Li₇MnAu₁₂Se₁₀ [Cc], temperature: 300 K | ML-r2SCAN+rVV10 | phonon thermal conductivity: 0.57 W/(m·K)
Zr₃Ni₂AgAl₃ [P6̄2m] | ML-DFT (r2SCAN) | elastic stiffness constant C13: 122 GPa
Ta₄C₃S [P6₃/mmc] | ML-DFT (r2SCAN) | imaginary part of the dielectric constant due to interband transitions at 0.75 eV: 67
Pd2CuGa [P4/nmm] | ML-DFT (r2SCAN) | luminous transmittance T_lum for a 10 nm thin film: 31.4 %